Predictions of a model fitted to DFT for known or invented materials (not calculations):

We ran ML-r2SCAN+rVV10 on monoclinic Y$_6$SbN$_3$P$_2$ in C2/m, no. 12 and found that its reflectance (dip in reflectance) is 28 %.

When orthorhombic Al$_3$In$_3$SiS$_8$ in Cmce, no. 64 is calculated with ML-r2SCAN+rVV10 and r2SCAN, the mean longitudinal polar phonon is 22 meV.

When monoclinic Y$_6$La$_4$Ba$_5$S$_{20}$ in Pm, no. 6 is calculated with ML-r2SCAN, the hole polaron binding is 90 meV.

We ran ML-r2SCAN on orthorhombic GaGeB$_3$O$_7$ in Pna2$_1$, no. 33 and found that its cohesive energy is 6.0 eV/atom.

We ran ML-r2SCAN on orthorhombic Cr$_2$Mn$_3$Sc$_2$Si$_2$ in Pnn2, no. 34 and found that its reflectance (650 nm) is 51 %.

When amorphous In44Te44Se12 is calculated with ML-r2SCAN+rVV10 (remark: a learned potential made the glass), the mean coordination is 3.

We ran ML-r2SCAN on triclinic C$_{20}$H$_{26}$CdN$_4$O$_{12}$S$_2$ in P$\bar{1}$, no. 2 and found that its distance to the next valence band is 0.09 eV.

When tetragonal ZnMgSiTe$_4$ in I$\bar{4}$, no. 82 is calculated with ML-r2SCAN+rVV10 shifted to the HSE06 gap, the refractive index at 589 nm (across c) is 3.0.